{"formula": "AgNa2Sb", "sg": "#216", "xc": "ML-r2SCAN meta-GGA", "largest longitudinal e [C/m²]": 0.07}
{"formula": "Mg2Cs2KH7", "sg": "#139", "xc": "ML-r2SCAN+SOC", "conduction spin splitting [meV]": 0.0}
{"formula": "SnCoZr", "sg": "#129", "xc": "ML-r2SCAN meta-GGA", "magnon bandwidth [meV]": 336}
{"formula": "PdNi2Ba6", "sg": "#162", "xc": "ML-r2SCAN meta-GGA", "elastic constant (C44) [GPa]": 6.8}
{"formula": "Fm-3m Cs2ZrCl6(111) on F-43m AlSb(110)", "xc": "ML-r2SCAN+rVV10", "interface dipole [eV]": -0.50}
{"formula": "IrPd3Y2", "sg": "#194", "xc": "ML-r2SCAN meta-GGA", "highest plasma frequency [eV]": 3.43}
{"formula": "AuAlBa", "sg": "#129", "xc": "ML-r2SCAN meta-GGA", "Poisson ratio": 0.320}
{"formula": "CdGeP2", "sg": "I-42d", "case": "C on P's site, in the growth that favours it most", "xc": "ML-r2SCAN with HSE06 band edges", "remark": "further charges may be stable", "formation energy with Fermi level at valence band top (charge 0) [eV]": 3.04}
{"formula": "GaMo3N4", "sg": "#31", "xc": "ML-r2SCAN meta-GGA", "magnetic moment [μB/atom]": 0.000}
{"formula": "magnesium hydroxybromide (Mg(OH)Br)", "sg": "#15", "case": "at 300 K", "xc": "ML-r2SCAN meta-GGA", "lattice thermal conductivity (c) [W/(m K)]": 2.29}
{"formula": "Rb6Ge3W2S13", "sg": "#7", "xc": "ML-r2SCAN meta-GGA", "widest phonon gap [cm-1]": 67}
{"formula": "Sb2O3(100) covered by Sn(100)", "xc": "ML-r2SCAN+rVV10", "remark": "this method failed a lab check", "work of adhesion (at most twice the metal's surface energy) [J/m²]": 0.290}